crystal  space group  case  method  remark  result
CaC₂ (calcium acetylide)  C2/m  Dy_Ca defect  an ML model of the study of a defect (r²SCAN, against HSE06's band edges)  further charges may be stable  defect's formation energy in mid-gap, under the growth that favours it -0.88 eV
Zn₃HgS₄  P4̄3m  Sᵢ defect, at the defect's most favorable μ limit  ML-r²SCAN with HSE06 band edges  further charges may be stable  formation energy with Fermi level in mid gap 1.94 eV
magnesium metasilicate orthopyroxene  -  F_O defect, at the defect's most favorable μ limit  ML-r²SCAN with HSE06 band edges  further charges may be stable  formation energy with Fermi level in mid gap 0.36 eV
ScTaO₄ (scandium tantalate)  Pbcn  Zr_Sc defect  an ML model of the study of a defect (r²SCAN, against HSE06's band edges)  further charges may be stable  defect's formation energy in mid-gap, under the growth that favours it -1.50 eV
Li₂Mg₂S₃O₁₂  Pbcn  Ir_Mg defect, at the defect's most favorable μ limit  ML-r²SCAN with HSE06 band edges  further charges may be stable  formation energy with Fermi level in mid gap 2.16 eV
AgCuHgSnS4  I-4  V on Sn's site, in the growth that favours it most  ML-r²SCAN+rVV10 with HSE06 band edges  further charges may be stable  formation energy with Fermi level in mid gap 0.87 eV
PbSe  Fm-3m  F on Se's site, in the growth that favours it most  ML-r²SCAN+rVV10 with HSE06 band edges  further charges may be stable  formation energy with Fermi level in mid gap 0.66 eV
AlGa₃N₄  Cm  Fe_Ga defect  an ML model of the study of a defect (r²SCAN, against HSE06's band edges)  further charges may be stable  defect's formation energy in mid-gap, under the growth that favours it 1.37 eV
Mg3N2  Ia-3  Br on N's site, in the growth that favours it most  ML-r²SCAN with HSE06 band edges  further charges may be stable  formation energy with Fermi level in mid gap 1.00 eV
Cd₃HgTe₄  P4̄m2  La_Hg defect, at the defect's most favorable μ limit  ML-r²SCAN+rVV10 with HSE06 band edges  further charges may be stable  formation energy with Fermi level in mid gap 1.37 eV
ScY₃O₆  Ia3̄  Li_Y defect, at the defect's most favorable μ limit  ML-r²SCAN with HSE06 band edges  further charges may be stable  formation energy with Fermi level in mid gap 1.01 eV
Ba4SrO5  I4/m  Li on Sr's site, in the growth that favours it most  ML-r²SCAN with HSE06 band edges  further charges may be stable  formation energy with Fermi level in mid gap 0.43 eV